sodium pertechnetate (NaTcO₄) (I4₁/a, no. 88) by ML-HSE06 with spin-orbit coupling where it matters, over all directions => conduction-band effective mass 2.14 m0